Estimated by a model fitted to DFT

## α-quartz silica, vanadium interstitial next to a carbon atom occupying an oxygen lattice site
estimated HSE06 results
remark: shallow levels aren't counted
trap level E_t − E_v (0/-1): 5.77 eV

## β-Si3N4, one Be atom in place of a host Si atom immediately neighbouring N at an interstitial site
surrogate HSE06 results
remark: shallow levels aren't counted
+1/0 ionization level above the VBM: 1.08 eV